ML-r²SCAN+U predicts that KNaMgCl$_4$ (No. 198) (at 300 K) has an isotopically pure lattice thermal conductivity of 0.54 W/m-K.

ML-r²SCAN+U predicts that BaGdMnSn$_2$O$_8$ (No. 2) (at 300 K) has an isotopically pure lattice thermal conductivity of 3.6 W/m-K.

ML-r2SCAN meta-GGA gives CaSO$_4$ (No. 62) (at 300 K) an isotopically pure lattice thermal conductivity of 1.80 W/m-K.

ML-r2SCAN meta-GGA gives Cd$_3$Ga$_2$Te$_6$ (No. 5) (at 300 K) an isotopically pure lattice thermal conductivity of 2.31 W/m-K.

ML-r²SCAN+U predicts that NdMn$_2$Al$_2$P$_3$O$_{10}$ (No. 46) (at 300 K) has an isotopically pure lattice thermal conductivity of 3.23 W/m-K.

ML-r²SCAN+rVV10 gives ZrTe$_2$S$_6$ (No. 60) a directionally averaged lattice thermal conductivity κ$_l$ at room temperature for a monoisotopic composition (Peierls–Boltzmann equation, r2SCAN) of 1.20 W/m-K.

ML-r2SCAN meta-GGA predicts that CsCd$_3$Sn$_3$F$_{16}$ (No. 146) (at 300 K) has an isotopically pure lattice thermal conductivity of 0.68 W/m-K.

ML-r2SCAN meta-GGA predicts that La$_3$AuO$_6$ (No. 10) (at 300 K) has an isotopically pure lattice thermal conductivity of 5.0 W/m-K.

ML-r²SCAN+rVV10 gives In2BiAsSe3O2 (Fddd) a directionally averaged lattice thermal conductivity κ$_l$ at room temperature for a monoisotopic composition (Peierls–Boltzmann equation, r2SCAN) of 1.10 W/m-K.

ML-r2SCAN meta-GGA predicts that ZnHf$_4$O$_9$ (No. 12) has a directionally averaged lattice thermal conductivity κ$_l$ at room temperature for a monoisotopic composition (Peierls–Boltzmann equation, r2SCAN) of 4.2 W/m-K.

ML-r2SCAN meta-GGA gives Nd$_3$CuGeS$_7$ (No. 173) a directionally averaged lattice thermal conductivity κ$_l$ at room temperature for a monoisotopic composition (Peierls–Boltzmann equation, r2SCAN) of 2.65 W/m-K.

ML-r2SCAN meta-GGA predicts that Sr$_2$Ca$_3$Bi$_5$O$_{20}$ (No. 13) (at 300 K) has an isotopically pure lattice thermal conductivity of 2.05 W/m-K.